# Output of a DFT surrogate for real and hypothetical materials (not first-principles results)

Q: What does ML-r²SCAN+rVV10 with HSE06 band edges give for the point defect In_Cd in cubic ordered Mg0.25Cd0.75Se [P-43m, #215] (at the defect's most favorable μ limit) (remark: further charges may be stable)?
A: The formation energy with Fermi level in mid gap is -0.4 eV.

Task: estimate the ML-r²SCAN+rVV10 with HSE06 band edges result for the point defect Sn_In in orthorhombic InGaAlSb3 [Imm2, #44] (at the defect's most favorable μ limit) (remark: further charges may be stable).
Answer: formation energy with Fermi level in mid gap 0.3 eV

Q: What does an ML model of the study of a defect (r²SCAN+rVV10, against HSE06's band edges) give for Si vacancy in Si2O3 [P21/c] (remark: further charges may be stable)?
A: The defect's formation energy in mid-gap, under the growth that favours it is 3.9 eV.

Task: estimate the ML-r²SCAN+rVV10 with HSE06 band edges result for the point defect N_Se in cubic ordered ZnTe0.75Se0.25 [P-43m, #215] (at the defect's most favorable μ limit) (remark: further charges may be stable).
Answer: formation energy with Fermi level in mid gap 1.5 eV

Task: estimate the ML-r²SCAN with HSE06 band edges result for the point defect Va_Si in monoclinic NbSiSbPbO8 [P2_1, #4] (at the defect's most favorable μ limit) (remark: further charges may be stable).
Answer: formation energy with Fermi level in mid gap 4.0 eV

Task: estimate the ML-r²SCAN+rVV10 with HSE06 band edges result for the point defect S_i in rhombohedral RbSmS2 [R-3m, #166] (at the defect's most favorable μ limit) (remark: further charges may be stable).
Answer: formation energy with Fermi level in mid gap 1.4 eV

Q: What does ML-r²SCAN with HSE06 band edges give for Nb vacancy in Nb3Cs2Se5 [I-43m] (in the growth that favours it most) (remark: further charges may be stable)?
A: The formation energy with Fermi level in mid gap is 1.3 eV.

Task: estimate the ML-r²SCAN with HSE06 band edges result for the point defect Sc_i in hexagonal KScO2 [P6_3/mmc, #194] (at the defect's most favorable μ limit) (remark: further charges may be stable).
Answer: formation energy with Fermi level in mid gap 4.2 eV

Q: What does ML-r²SCAN with HSE06 band edges give for Sr on Ag's site in YAgSe2 [P212121] (in the growth that favours it most) (remark: further charges may be stable)?
A: The formation energy with Fermi level in mid gap is 1.5 eV.

Q: What does ML-r²SCAN+rVV10 with HSE06 band edges give for the point defect F_Se in rhombohedral InSe [R3m, #160] (at the defect's most favorable μ limit) (remark: further charges may be stable)?
A: The formation energy with Fermi level in mid gap is 1.1 eV.

Task: estimate the ML-r²SCAN+rVV10 with HSE06 band edges result for the point defect N_Se in orthorhombic Ag2SiTe2Se [Cmc2_1, #36] (at the defect's most favorable μ limit) (remark: further charges may be stable).
Answer: formation energy with Fermi level in mid gap 2.2 eV

Q: What does ML-r²SCAN+rVV10 with HSE06 band edges give for Cu on Sn's site in Ag2HgSnTe3S [Cm] (in the growth that favours it most) (remark: further charges may be stable)?
A: The formation energy with Fermi level in mid gap is 1.5 eV.

Task: estimate the ML model of the study of a defect (r²SCAN, against HSE06's band edges) result for the point defect H_i in normal spinel NiAl2O4 (remark: further charges may be stable).
Answer: defect's formation energy in mid-gap, under the growth that favours it 2.2 eV

Q: What does ML-r²SCAN with HSE06 band edges give for Tl on Pb's site in Ba4Pb3O10 [I4/mmm] (in the growth that favours it most) (remark: further charges may be stable)?
A: The formation energy with Fermi level in mid gap is 1.1 eV.

Task: estimate the ML-r²SCAN+rVV10 with HSE06 band edges result for Sr on Cd's site in Cs2Cd2O3 [P21/c] (in the growth that favours it most) (remark: further charges may be stable).
Answer: formation energy with Fermi level in mid gap 0.4 eV

Q: What does an ML model of the study of a defect (r²SCAN, against HSE06's band edges, with one trapped carrier's self-interaction removed) give for the point defect Ni_Ta in rhombohedral Na4TaP3O12 [R3, #146] (remark: further charges may be stable)?
A: The defect's formation energy in mid-gap, under the growth that favours it is 1.1 eV.

Q: What does ML-r²SCAN with HSE06 band edges give for the point defect N_As in tetragonal ZnAs2 [P4_32_12, #96] (at the defect's most favorable μ limit) (remark: further charges may be stable)?
A: The formation energy with Fermi level in mid gap is 2.1 eV.

Task: estimate the ML model of the study of a defect (r²SCAN+rVV10, against HSE06's band edges) result for the point defect H_i in trigonal HfZnGa2Te4S2 [P-3m1, #164] (remark: further charges may be stable).
Answer: defect's formation energy in mid-gap, under the growth that favours it 1.1 eV

Task: estimate the ML model of the study of a defect (r²SCAN, against HSE06's band edges, with one trapped carrier's self-interaction removed) result for the point defect Ag_i in rhombohedral BeGeO3 [R3c, #161] (remark: further charges may be stable).
Answer: defect's formation energy in mid-gap, under the growth that favours it 7.2 eV

Task: estimate the ML-r²SCAN with HSE06 band edges result for the point defect Va_Fe in double perovskite Sr2FeSbO6 [P2_1/c, #14] (at the defect's most favorable μ limit) (remark: further charges may be stable).
Answer: formation energy with Fermi level in mid gap 2.1 eV

Q: What does ML-r²SCAN+rVV10 with HSE06 band edges give for the point defect Sr_Ag in hexagonal Sr3Ag2S4 [P6_3mc, #186] (at the defect's most favorable μ limit) (remark: further charges may be stable)?
A: The formation energy with Fermi level in mid gap is 1.7 eV.

Task: estimate the ML model of the study of a defect (r²SCAN, against HSE06's band edges, with one trapped carrier's self-interaction removed) result for interstitial Li in Zn3Cr2O9 [P21/m] (remark: further charges may be stable).
Answer: defect's formation energy in mid-gap, under the growth that favours it 0.1 eV

Q: What does ML-r²SCAN with HSE06 band edges give for the point defect S_Si in cubic BaSi2S5 [Fd-3m, #227] (at the defect's most favorable μ limit) (remark: further charges may be stable)?
A: The formation energy with Fermi level in mid gap is 1.9 eV.

Q: What does an ML model of the study of a defect (r²SCAN, against HSE06's band edges) give for the point defect Ga_Ta in rhombohedral ordered LiTa0.75Nb0.25O3 [R3, #146] (remark: further charges may be stable)?
A: The defect's formation energy in mid-gap, under the growth that favours it is 1.1 eV.

Q: What does ML-r²SCAN with HSE06 band edges give for Hg vacancy in Hg3As4O8 [P2/c] (in the growth that favours it most) (remark: further charges may be stable)?
A: The formation energy with Fermi level in mid gap is 1.3 eV.

Task: estimate the ML-r²SCAN with HSE06 band edges result for the point defect Va_Sn in tetragonal Sr4Sn3O10 [I4/mmm, #139] (at the defect's most favorable μ limit) (remark: further charges may be stable).
Answer: formation energy with Fermi level in mid gap 5.6 eV

Q: What does ML-r²SCAN with HSE06 band edges give for the point defect H_i in orthorhombic Sc2S3 [Fddd, #70] (at the defect's most favorable μ limit) (remark: further charges may be stable)?
A: The formation energy with Fermi level in mid gap is 0.9 eV.

Task: estimate the ML model of the study of a defect (r²SCAN, against HSE06's band edges, with one trapped carrier's self-interaction removed) result for Cd on In's site in CdIn2GeN4 [Pmn21] (remark: further charges may be stable).
Answer: defect's formation energy in mid-gap, under the growth that favours it 1.7 eV

Q: What does ML-r²SCAN with HSE06 band edges give for Te vacancy in ZnGa2Te4 [I-4] (in the growth that favours it most) (remark: further charges may be stable)?
A: The formation energy with Fermi level in mid gap is 2.0 eV.

Q: What does ML-r²SCAN with HSE06 band edges give for the point defect N_O in rhombohedral SiO2 [R-3m, #166] (at the defect's most favorable μ limit) (remark: further charges may be stable)?
A: The formation energy with Fermi level in mid gap is 2.7 eV.

Q: What does ML-r²SCAN+rVV10 with HSE06 band edges give for the point defect In_Al in orthorhombic InAlS3 [Cmc2_1, #36] (at the defect's most favorable μ limit) (remark: further charges may be stable)?
A: The formation energy with Fermi level in mid gap is 0.1 eV.

Q: What does ML-r²SCAN with HSE06 band edges give for the point defect Va_O in monoclinic KDy(CO3)2 [C2/c, #15] (at the defect's most favorable μ limit) (remark: further charges may be stable)?
A: The formation energy with Fermi level in mid gap is 2.1 eV.